At the ML-HSE06+SOC level, In₀.₁₂₅Al₀.₆₂₅Ga₀.₂₅N/In₀.₃₁₂₅Al₀.₆₂₅Ga₀.₀₆₂₅N, coherently strained to (0001)-oriented GaN (remark: this method failed a lab check) shows a hole barrier from the first layer into the second of -0.30 eV.

At the ML-HSE06+SOC level, In0.6875Ga0.3125As0.8125P0.1875/AlP on InP(001) (remark: this method failed a lab check) shows a hole barrier from the first layer into the second of 0.57 eV.

According to ML-HSE06+SOC, Ga₀.₆₈₇₅In₀.₃₁₂₅Sb/CdSe, coherently strained to (001)-oriented GaSb (remark: this method failed a lab check) has a hole barrier from the first layer into the second of 1.52 eV.

At the ML-HSE06+SOC level, GaP0.25Sb0.75/In0.75Ga0.25As0.875P0.125 on GaAs0.625Sb0.375(110) (remark: this method failed a lab check) shows a hole barrier from the first layer into the second of 0.52 eV.

According to ML-HSE06+SOC, Al₀.₁₂₅In₀.₈₇₅P/Al₀.₅₆₂₅Ga₀.₄₃₇₅As₀.₄₃₇₅Sb₀.₅₆₂₅, coherently strained to (001)-oriented GaAs (remark: this method failed a lab check) has a hole barrier from the first layer into the second of -0.90 eV.

At the ML-HSE06+SOC level, Ga₀.₈₁₂₅In₀.₁₈₇₅As/Ga₀.₆₂₅Al₀.₃₇₅As, coherently strained to (001)-oriented GaP (remark: this method failed a lab check) shows a hole barrier from the first layer into the second of 0.31 eV.

According to ML-HSE06+SOC, Ga₀.₄₃₇₅Al₀.₅₆₂₅N/Al₀.₉₃₇₅In₀.₀₆₂₅N, coherently strained to (0001)-oriented GaN (remark: this method failed a lab check) has a hole barrier from the first layer into the second of 0.18 eV.

At the ML-HSE06+SOC level, In0.8125Al0.1875As/In0.5Al0.5As0.8125P0.1875 on GaAs0.375Sb0.625(110) (remark: this method failed a lab check) shows a hole barrier from the first layer into the second of 0.25 eV.